Machine-learning estimates, not calculations

compound & symmetry & system & theory & result \\
\hline
wurtzite AlN & P63mc & complex of a single As atom replacing N and Mn at a site normally held by Al at nearest-neighbour separation & ML-predicted HSE06 & complex binding energy with E_F at the valence band's top -0.39 eV \\
monoclinic HfO2 & P21/c & As on the O site next to C on the Hf site & ML-HSE06 & binding energy of the complex formed via As_O(+5) + C_Hf(0) → As_O–C_Hf(+5) 3.98 eV \\
monoclinic ZrO2 & - & extra, interstitial H atom paired with a Li interstitial & estimated HSE06 & energy released by the reaction H_i(-1) + Li_i(+1) → H_i–Li_i(0) 0.53 eV \\
Hf0.5Zr0.5O2 in hafnia's polar orthorhombic form, with Hf and Zr in alternate (001) planes & - & substitutional Li on the Zr sublattice paired with substitutional Lu on the Hf sublattice & surrogate HSE06 & equilibrium binding energy at mid-gap -0.35 eV \\
alpha-Al2O3 & R-3c & single Sn atom replacing Al immediately neighbouring H at an interstitial site & surrogate HSE06 & binding energy of the pair in charge state -1 1.2 eV \\
wurtzite GaN & P63mc & S occupying one N site in the first coordination shell of Hf at a site normally held by Ga & ML-HSE06 & energy gain upon Hf_Ga(+1) + S_N(+1) → Hf_Ga–S_N(+2) -0.75 eV \\
zinc-blende GaSb & F-43m & In on the Ga sublattice directly beside Si on the Ga sublattice & ML-HSE06 & equilibrium binding energy at mid-gap 0.02 eV \\
α-quartz SiO2 & P3221 & complex of substitutional Cd on the Si sublattice and Zr in place of one Si atom & ML-predicted HSE06 & binding energy (positive if they attract) (Cd_Si(0) + Zr_Si(0) → Cd_Si–Zr_Si(0)) 0.88 eV \\
4H-SiC & P63mc & substitutional platinum on the carbon sublattice paired with sulfur on the carbon site & ML-estimated HSE06 & binding energy (positive if they attract) (Fermi level at the conduction band's bottom) 1.03 eV \\
bixbyite In2O3 & - & P_O substitution paired with Zr substituting for In & ML-predicted HSE06 & binding energy evaluated at the conduction band's bottom 0.31 eV \\
bulk 2H-WSe2 & - & one Ta atom in place of a host W atom directly beside one Ti atom in place of a host W atom & ML-estimated HSE06 & complex binding energy, Ta_W(-1) + Ti_W(-2) → Ta_W–Ti_W(-3) -1.03 eV \\
diamond cubic Si & Fd-3m & Li interstitial paired with an extra, interstitial Si atom & ML-HSE06 & energy released by the reaction Li_i(+1) + Si_i(-1) + e⁻ → Li_i–Si_i(-1) 1.42 eV \\
ceria (CeO2) & Fm-3m & complex of a La atom occupying a Ce site and an extra, interstitial Mn atom & ML-HSE06 & energy lowering upon pairing, La_Ce(-1) + Mn_i(+4) → La_Ce–Mn_i(+3) 1 eV \\
diamond-cubic Ge & Fd-3m & Be_Ge substitution next to nitrogen substituting for germanium & surrogate HSE06 & binding energy (positive if they attract) (between neutral defects) 1.34 eV \\
α-quartz GeO2 & P3121 & nearest-neighbor pair of substitutional Si on the Ge sublattice and Ca replacing a Ge atom & estimated HSE06 & binding energy of the neutral pair 0.57 eV \\